Task: estimate the ML-r²SCAN shifted to the HSE06 gap result for tetragonal Al3Zn3Ga3P8 (P-4m2).
Answer: optical absorption edge at 10 μm⁻¹ (direct transitions only) 3.50 eV

Task: estimate the ML-r²SCAN+U shifted to the HSE06 gap result for orthorhombic FeRe2SiTeO9 (Pmma).
Answer: optical absorption edge at 10 μm⁻¹ (direct transitions only) 2.35 eV

Q: What does ML-r²SCAN+rVV10 shifted to the HSE06 gap give for monoclinic YGaBr4 (C2/m)?
A: The optical absorption edge at 10 μm⁻¹ (direct transitions only) is 3.89 eV.

Task: estimate the ML-r²SCAN shifted to the HSE06 gap result for Ra7Au6SeF30 (R-3).
Answer: optical absorption edge at 10 μm⁻¹ (direct transitions only) 4.33 eV

Task: estimate the ML-r²SCAN shifted to the HSE06 gap result for cubic AlGaF6 (I-43m).
Answer: optical absorption edge at 10 μm⁻¹ (direct transitions only) 9.66 eV

Task: estimate the ML-r²SCAN+rVV10 shifted to the HSE06 gap result for triclinic Y2Al2VI17 (P1).
Answer: optical absorption edge at 10 μm⁻¹ (direct transitions only) 1.36 eV

Task: estimate the ML-r²SCAN+rVV10 shifted to the HSE06 gap result for orthorhombic BaMn4Te5 (Immm).
Answer: optical absorption edge at 10 μm⁻¹ (direct transitions only) 2.40 eV

Task: estimate the ML-r²SCAN shifted to the HSE06 gap result for orthorhombic Tl2Cr3O12 (Pbcn).
Answer: optical absorption edge at 10 μm⁻¹ (direct transitions only) 3.55 eV

Task: estimate the ML-r²SCAN+U shifted to the HSE06 gap result for monoclinic Ba8FeV6O24 (C2/m).
Answer: optical absorption edge at 10 μm⁻¹ (direct transitions only) 4.37 eV

Q: What does ML-r²SCAN shifted to the HSE06 gap give for BaLiY5Si4N10O2 (P2)?
A: The optical absorption edge at 10 μm⁻¹ (direct transitions only) is 4.73 eV.

Task: estimate the ML-r²SCAN shifted to the HSE06 gap result for Nd6N3S4Br (Pnma).
Answer: optical absorption edge at 10 μm⁻¹ (direct transitions only) 3.21 eV

Task: estimate the ML-r²SCAN shifted to the HSE06 gap result for monoclinic Mg3Ce2PuN6 (C2/m).
Answer: optical absorption edge at 10 μm⁻¹ (direct transitions only) 2.23 eV